Surrogate-model predictions

formula, functional, remark, work of separation [J/m²]
TlI(010) deposited on hexagonal GaN(10-10), surrogate r2SCAN+rVV10, -, 0.79
Au(100) deposited on Ta2B(001), surrogate r2SCAN+rVV10, -, 4.43
Pm-3m HfIr3(100) on I41/amd Mo2N(101), surrogate r2SCAN+rVV10, -, 5.73
BaSnF6(11-20) deposited on Cs2SnCl6(111), surrogate r2SCAN+rVV10, -, 0.29
Mo2GaC(10-10) deposited on Co2AlSi2(11-20), surrogate r2SCAN+rVV10, -, 2.15
SiC(110) (F-43m) deposited on CdSnAs2(101), surrogate r2SCAN+rVV10, -, 1.01
hexagonal Co(10-10) deposited on MgBr2(0001), surrogate r2SCAN+rVV10, this method failed a lab check: work of separation, 0.23
Pd(111) deposited on OsP2(010), surrogate r2SCAN+rVV10, this method failed a lab check: work of separation, 3.63